{"compound": "Al3Sc(111) on SiO2(001) (α-cristobalite structure)", "method": "ML-r2SCAN+rVV10 with HSE06 band edges", "electron barrier [eV]": 2.74}
{"compound": "monolayer BiOCl/Sn (101) interface", "method": "ML-r2SCAN+rVV10 with HSE06 band edges", "remark": "this method failed a lab check", "electron barrier [eV]": -0.25}
{"compound": "monoclinic TaAs2 (10-1)/tetragonal HgCdTe2 (100) [zincblende (110)] interface", "method": "ML-r2SCAN+rVV10", "remark": "this method failed a lab check", "work of separation [J/m²]": 0.48}
{"compound": "a-Sc0.47Si0.47Mg0.06O1.705", "method": "ML-r2SCAN+rVV10", "remark": "a learned potential made the glass", "formation energy [eV/atom]": -3.33}
{"compound": "Rh4Zn3Ge", "space_group": "C2/m", "method": "ML-r2SCAN", "predicted band gap [eV]": 0.00}
{"compound": "Sm2Er3Bi3S12", "space_group": "P63mc", "system": "neutral Er vacancy, Er-rich", "method": "ML-r2SCAN", "formation energy [eV]": 8.46}
{"compound": "UIn3", "space_group": "Pm-3m", "method": "ML-r2SCAN", "shear modulus [GPa]": 40.8}
{"compound": "Al0.4375Ga0.5625Sb/InP0.5Sb0.5 on InAs(001)", "method": "ML-HSE06+SOC", "remark": "this method failed a lab check", "electron barrier from the first layer into the second [eV]": -0.77}
{"compound": "Zn4MgTe5", "space_group": "#119", "method": "ML-r2SCAN+rVV10", "remark": "without LO-TO splitting", "highest zone-center phonon [cm-1]": 286}
{"compound": "RhPd2Cd3Ce3", "space_group": "#160", "method": "ML-r2SCAN", "formation energy [eV/atom]": -0.61}
{"compound": "P6/mmm NbB2(11-20) on R-3c InBO3(10-11), fit 2", "method": "ML-r2SCAN+rVV10", "remark": "this method failed a lab check", "work of separation [J/m²]": 1.85}
{"compound": "In0.5625Al0.1875Ga0.25P/InAlP (In fraction 0.0625) grown on GaAs(001)", "method": "ML-HSE06+SOC", "remark": "this method failed a lab check", "hole barrier from the first layer into the second [eV]": 0.29}
{"compound": "Ru5V4Ti", "space_group": "#123", "method": "ML-r2SCAN", "bulk modulus [GPa]": 248}
{"compound": "TiMnRuAl", "space_group": "P63mc", "method": "ML-r2SCAN+rVV10", "bulk modulus [GPa]": 147}
{"compound": "Cu45Bi30As2", "space_group": "C2/m", "system": "(131) surface", "method": "ML-r2SCAN+rVV10", "surface energy [J/m2]": 0.66}
{"compound": "In7La", "space_group": "#225", "method": "ML-r2SCAN", "shear modulus [GPa]": 13.4}
{"compound": "amorphous Si39B24Ti20Ga17 oxide", "method": "ML-r2SCAN+rVV10", "remark": "a learned potential made the glass", "Young's modulus [GPa]": 57}
{"compound": "Al2O3 with a Zr3Ru overlayer", "method": "ML-r2SCAN", "remark": "a learned potential made the glass; this method failed a lab check", "effective work function [eV]": 3.66}
{"compound": "rhombohedral Ga3PO7 (11-20) on top of marcasite-type OsSb2 (110)", "method": "ML-r2SCAN+rVV10 with HSE06 band edges", "valence offset (film less substrate) [eV]": -2.95}
{"compound": "TiO2 (100) (rutile structure)–Hf (0001) interface", "method": "ML-r2SCAN+rVV10", "remark": "this method failed a lab check", "work of separation [J/m²]": 2.88}
{"compound": "Hg0.125Zn0.375Mg0.5S0.4375Se0.5625/Al0.6875Ga0.3125As0.875P0.125 grown on Si0.25Ge0.75(001)", "method": "ML-HSE06+SOC", "remark": "this method failed a lab check", "electron barrier from the first layer into the second [eV]": 0.39}
{"compound": "Ca4GeSi", "space_group": "#166", "method": "ML-r2SCAN", "electron effective mass [m_e]": 0.43}
{"compound": "amorphous Si53La36Ti11 oxide", "method": "ML-r2SCAN+rVV10", "remark": "a learned potential made the glass", "Young's modulus [GPa]": 76}
{"compound": "a-Si0.87Li0.13O1.805", "method": "ML-r2SCAN", "remark": "a learned potential made the glass", "static dielectric constant": 4.40}
{"compound": "AlGaAs (Al fraction 0.375)/GaAsP (P fraction 0.0625) grown on Al0.0625Ga0.9375As(110)", "method": "ML-HSE06+SOC", "remark": "this method failed a lab check", "electron barrier from the first layer into the second [eV]": -0.29}
{"compound": "Al4Co5Nb", "space_group": "#127", "method": "ML-r2SCAN", "bulk modulus [GPa]": 177}
{"compound": "LaCrO4(OH)", "space_group": "P21/c", "method": "ML-r2SCAN", "electron effective mass [m_e]": 7.5}
{"compound": "Y3Zr2Si4", "space_group": "P21/c", "system": "(100) surface", "method": "ML-r2SCAN", "work function [eV]": 4.53}
{"compound": "In0.125Al0.875As0.4375Sb0.5625/InAlSb (In fraction 0.75) grown on AlSb(001)", "method": "ML-HSE06+SOC", "remark": "this method failed a lab check", "hole barrier from the first layer into the second [eV]": -0.58}
{"compound": "Cd3Ba3Ge4O14", "space_group": "#72", "method": "ML-r2SCAN", "static dielectric constant": 11.2}
{"compound": "TiK2Rb2SiF12", "space_group": "#166", "system": "fluorine monovacancy (V_F)", "method": "ML-DD-RSH-CAM", "remark": "further charges may be stable", "transition level above valence band (+1/0) [eV]": 7.49}
{"compound": "AlAgTe2", "space_group": "#122", "system": "rhodium replacing tellurium (Rh_Te)", "method": "ML-r2SCAN+rVV10 with HSE06 band edges", "remark": "further charges may be stable", "transition level above valence band (0/-1) [eV]": 0.65}